Surrogate-model predictions for known or invented materials (not first-principles results)

We ran ML-r2SCAN+rVV10, against HSE06's band edges on Ni_Sb in monoclinic SbS2 (C2/m, #12) and found that its defect's deepest level, from the nearer band edge is 0.50 eV.
When H_i in monoclinic Cu2HgSiO2Se2 (C2, #5) is calculated with ML-r2SCAN+rVV10, against HSE06's band edges, the defect's deepest level, from the nearer band edge is 0.247 eV.